According to ML-DFT (r2SCAN), a (0 0 1) slab of KAgTa₂C₄O₁₄ [P2₁, monoclinic] has an ionization potential (IP) of 6.53 eV. At the ML-r2SCAN with HSE06's shift level, melt-quenched amorphous silicon titanium oxide (Si₀.₆₉Ti₀.₃₁O₂) (remark: a learned potential made the glass; this method failed a lab check) shows a predicted E_Tauc of 4.82 eV. According to ML-hybrid DFT (HSE06), Rb₃YSc₂Te₆ [C2/m, monoclinic] has a predicted VBM–CBM gap of 1.76 eV. According to an ML model of a learned potential, amorphous As74La26 oxide has a dens. of 4.36 g/cm^3. At the ML-DFT (r2SCAN) level, the (001) surface of CsLaNi4Si4 [P4/nmm] shows a surface energy σ of 0.24 J m⁻². According to an ML model of a dielectric-dependent hybrid with spin–orbit coupling, the KNbO₃–AgTa₀.₂₅Sb₀.₇₅O₃ heterointerface, strained to CaZrO₃ (001) (remark: this method failed a lab check) has a CBM of AgTa₀.₂₅Sb₀.₇₅O₃ relative to KNbO₃ of -0.41 eV. According to ML-DFT (r2SCAN), melt-quenched amorphous SiAlPMgOx (Si:Al:P:Mg = 73:18:6:3) (remark: a learned potential made the glass) has a total dielectric constant (electronic + ionic) of 4.33. According to ML-r2SCAN+rVV10 with HSE06 band edges, orthorhombic ScAlN₂ (110) [wurtzite (10-10)]/orthorhombic RuGa₂ (001) has a VBM of ScAlN₂ relative to RuGa₂ of -2.45 eV. According to ML-r2SCAN+rVV10, B₂₀H₂₈Ag₂N₄O₁₀S₂ [P1̄, triclinic] has a CBM effective mass of 4.7 m_0. At the ML-r2SCAN+U level, GeV2O7 [P-3m1] shows a compression modulus of 61 GPa. According to ML-DFT (r2SCAN), YTe₂At₃Rh [C2/c, monoclinic] has a hole mass of 1.19 m_0. According to ML-DFT (r2SCAN), the (100) surface of Sr3PtZn3 [Imm2] has a WF of 2.82 eV. At the ML-DFT (r2SCAN) level, La₂Si₃Ge₉Pt₈ [R3m, rhombohedral] shows a bare plasma frequency ωpl of 3.51 eV. At the ML-r2SCAN+U level, BeInAsO₄ [Pnma, orthorhombic] shows a shear modulus of 42.5 GPa. According to ML-hybrid DFT (HSE06), a Mg dopant on an In site in InAl₃N₄ [Cm, monoclinic] (remark: further charges may be stable) has an acceptor ionization energy (0/−1) of 0.51 eV. At the ML-DFT (r2SCAN) level, a (0 0 1) slab of YIr₂C [I4₁/amd, tetragonal] shows a WF of 4.01 eV.